## Ta(110) in contact with Mo-terminated SrMoO3(001) (cubic perovskite structure)
ML-r²SCAN+rVV10 results
remark: this method failed a lab check
work of interfacial separation per unit area: 3.5 J/m2

## P63/mmc K3Bi(0001)/P63/mmc MoSe2(0001) stack
ML-r²SCAN+rVV10 results
remark: this method failed a lab check
interface separation energy: 0.4 J/m2

## Fe4Pd3Pt9 (space group P21/m)
ML-r2SCAN results
predicted energy gap: 0.0 eV

## ruthenium (space group P63/mmc), isolated Cu impurity
ML-r2SCAN results
solution energy referenced to the solute's elemental chemical potential: 0.9 eV

## Sn3In3ZrY4Sb8 (space group I4/m)
ML-r²SCAN+rVV10 results
E_f: -0.6 eV atom⁻¹

## AuIn2 on diamond(001)
ML-r²SCAN with HSE06 band edges results
remark: this method failed a lab check
φBn: 4.5 eV

## amorphous Zn0.6Y0.4O0.73N0.31 on 4H-SiC
ML-r²SCAN with hybrid band edges results
remark: a learned potential made the glass; this method failed a lab check
conduction band offset of Zn0.6Y0.4O0.73N0.31 with respect to 4H-SiC: -1.2 eV

## amorphous molybdenum-niobium-cobalt (48 at.% Mo, 35 at.% Nb and 17 at.% Co)
ML-r2SCAN results
remark: a learned potential made the glass
density: 9.2 g/cm³